Estimated by a model fitted to DFT

* Ta (110) [Im-3m] covered by LaGa2 (10-12) [P6/mmm]: ML-r2SCAN+rVV10 W_sep 2.88 J/m^2
* Nb (110) [Im-3m] covered by ScSb (100) [Fm-3m]: ML-r2SCAN+rVV10 W_sep 2.45 J/m^2
* RbErS2 (10-14) [R-3m] covered by KBiS2 (10-14) [R-3m]: ML-r2SCAN+rVV10 W_sep 0.87 J/m^2
* NbAs (001) [I4_1md] covered by ZrW2 (100) [Fd-3m]: ML-r2SCAN+rVV10 W_sep 4.54 J/m^2
* P42/mnm IrO2(100) on I4/mcm Ta2Ni(110): ML-r2SCAN+rVV10 W_sep 6.27 J/m^2
* Fm-3m ScB12(100) on R-3m BaTiF6(10-10): ML-r2SCAN+rVV10 (remark: this method failed a lab check: work of separation) W_sep 0.72 J/m^2
* Na2O (110)–Cu (111) interface: ML-r2SCAN+rVV10 (remark: this method failed a lab check: a work of adhesion's change between two substrates) W_sep 1.1 J/m^2
* Cd (10-10) [P6_3/mmc] covered by Nb3Au (110) [Pm-3n]: ML-r2SCAN+rVV10 W_sep 2.91 J/m^2
* HfTe3 (001) [P2_1/m] covered by GdSb (100) [Fm-3m]: ML-r2SCAN+rVV10 W_sep 0.97 J/m^2
* V3Sb (100) [Pm-3n] covered by ScNi2 (100) [Fd-3m]: ML-r2SCAN+rVV10 W_sep 4.39 J/m^2
* MoO2 (100) [P2_1/c] covered by Pt2B (0001) [P6_3/mmc]: ML-r2SCAN+rVV10 W_sep 1.53 J/m^2
* Se (10-10) [P3_121] covered by CaWO4 (101) [I4_1/a]: ML-r2SCAN+rVV10 W_sep 0.36 J/m^2
* Cmcm CaTi2O4(001) on R-3m Bi(01-12): ML-r2SCAN+rVV10 W_sep 1.23 J/m^2
* La(111) on Zr-ended ZrB2(0001) (aluminium diboride structure): ML-r2SCAN+rVV10 (remark: this method has passed no lab check, and failed one on pairs that react) W_sep 2.65 J/m^2
* In (101) [I4/mmm] covered by LaBi (100) [Fm-3m]: ML-r2SCAN+rVV10 W_sep 0.9 J/m^2
* Er (0001) [P6_3/mmc] covered by Mo2N (001) [I4_1/amd]: ML-r2SCAN+rVV10 W_sep 3.55 J/m^2
* ThNiSn (100) [F-43m] covered by TiTc (100) [Pm-3m]: ML-r2SCAN+rVV10 (remark: this method failed a lab check: work of separation) W_sep 3.22 J/m^2
* Pt3Te4 (0001) [R-3m] covered by TiAlN2 (110) [P4/mmm] [rock salt (100)]: ML-r2SCAN+rVV10 W_sep 0.86 J/m^2
* corundum-type Al2O3 (11−20)–Na (110) interface: ML-r2SCAN+rVV10 (remark: this method failed a lab check: a work of adhesion's change between two substrates) W_sep 0.88 J/m^2
* CuAu (110) [P4/mmm] covered by V (110) [Im-3m]: ML-r2SCAN+rVV10 W_sep 3.81 J/m^2
* TiGa3 (101) [I4/mmm] covered by Hf (10-10) [P6_3/mmc]: ML-r2SCAN+rVV10 W_sep 3.31 J/m^2
* Zr2Ni (110) [I4/mcm] covered by PrMg2 (100) [Fd-3m]: ML-r2SCAN+rVV10 W_sep 2.58 J/m^2
* Al4C3 (0001) [R-3m] covered by PbSe (111) [Fm-3m]: ML-r2SCAN+rVV10 W_sep 0.45 J/m^2
* Fm-3m Co(111) on P3121 BaZnO2(10-10): ML-r2SCAN+rVV10 (remark: this method failed a lab check: work of separation) W_sep 1.65 J/m^2
* Ru (10-10) [P6_3/mmc] covered by Ca (110) [Fm-3m]: ML-r2SCAN+rVV10 W_sep 2.83 J/m^2
* Hf3AlN (010) [Cmcm] covered by Al (110) [Fm-3m]: ML-r2SCAN+rVV10 W_sep 3.41 J/m^2
* ZrCoBi (100) [F-43m] covered by Ca4P2O (001) [I4/mmm]: ML-r2SCAN+rVV10 W_sep 1.73 J/m^2
* NaLuS2 (10-14) [R-3m] covered by TaC (100) [Fm-3m]: ML-r2SCAN+rVV10 (remark: this method failed a lab check: work of separation) W_sep 0.71 J/m^2
* VSi-terminated V3Si (001)–Mo (110) interface: ML-r2SCAN+rVV10 (remark: this method has passed no lab check, and failed one on pairs that react) W_sep 5.11 J/m^2
* CaS (100) [Fm-3m] covered by CrB (111) [Cmcm]: ML-r2SCAN+rVV10 (remark: this method failed a lab check: work of separation) W_sep 0.98 J/m^2
* CuAu (110) [P4/mmm] covered by Mg (10-10) [P6_3/mmc]: ML-r2SCAN+rVV10 W_sep 2.56 J/m^2
* TaN (10-10) [P-6m2] covered by Yb (111) [Fm-3m]: ML-r2SCAN+rVV10 W_sep 2.39 J/m^2